A fitted model's guesses for materials that may not exist:

Formula; Symmetry; Case; Functional; Remark; Result
Rb₃AuO (110)/Ru (0001) interface; -; -; ML-r²SCAN+rVV10; this method failed a lab check; ideal work of separation (W_sep) 0.7 J/m^2
WC/Ge (001); -; -; ML-r²SCAN with HSE06 band edges; this method failed a lab check; φBn 0.6 eV
amorphous 53.4SiO₂-41.9BaO-4.7B₂O₃ (mol%); -; -; ML-r²SCAN+rVV10; a learned potential made the glass; Young modulus 50 GPa
NiSr3; I4/mmm; (213) surface; ML-r²SCAN; -; work function 2.5 eV
W2FeSi2; P4/mbm; Fe and W on each other's sites, charge: 0; ML-r²SCAN; -; site-exchange energy for two neighboring atoms 0.8 eV
(0001)-oriented FeS surface; P-62c; from the bulk band edges; ML-r²SCAN+rVV10; -; valence band maximum below the vacuum level 5.6 eV
amorphous Ge₀.₈₁Y₀.₁₉O₁.₃₃₉N₀.₃₇₈; -; -; ML-r²SCAN with HSE06's shift; "a learned potential made the glass; this method failed a lab check"; estimated Tauc band gap 3.8 eV
SrAlTaO₅; P2₁/c; -; ML-r²SCAN; -; estimated band-gap energy 4.4 eV
Ba₃MgAu₅; P6₃/mcm; -; ML-r²SCAN; -; incompressibility 44 GPa
Zr6BiAs2P3; C2/m; -; ML-r²SCAN; -; G 69 GPa
GaSb/Al0.4375Ga0.5625As0.4375Sb0.5625 on AlSb(001); -; -; ML-HSE06+SOC; this method failed a lab check; conduction band offset ΔEc (positive if lower in GaSb) 0.0 eV
amorphous Ga₂₄Se₇₆; -; -; ML-r²SCAN+D3; a learned potential made the glass; ΔEf -0.3 eV per atom
Os (0001) deposited on YB₂ (10−11) (aluminium diboride type); -; -; ML-r²SCAN+rVV10; this method failed a lab check; separation work 3.7 J/m^2
Ca (001) deposited on TiSi (110) (FeB type); -; -; ML-r²SCAN+rVV10; this method failed a lab check; separation work 1.6 J/m^2
Ir₂GeSi; P2₁/m; -; ML-r²SCAN; -; estimated band-gap energy 0.0 eV
amorphous Si₀.₅₉Sc₀.₃Al₀.₁₁O₁.₀₉₃N₀.₄₆₈; -; -; an ML model of a learned potential; -; ρ 3.0 g/cc